Estimates for ideal, clean interfaces

W(110) [Im-3m] on cubic InP(100)
functional: ML-estimated r²SCAN+rVV10
remark: this method failed a lab check: work of separation
work of interfacial separation: 3.35 J m⁻²

orthorhombic KNbO<sub>3</sub>(100) on rhombohedral NaHoS<sub>2</sub>(10-14)
functional: ML-estimated r²SCAN+rVV10
work of interfacial separation: 0.48 J m⁻²

cubic ScSb(100) on tetragonal MnPt(101)
functional: ML-estimated r²SCAN+rVV10
work of interfacial separation: 2.19 J m⁻²

cubic ScPtSb(110) on tetragonal ZnGeP<sub>2</sub>(110)
functional: ML-estimated r²SCAN+rVV10
work of interfacial separation: 1.53 J m⁻²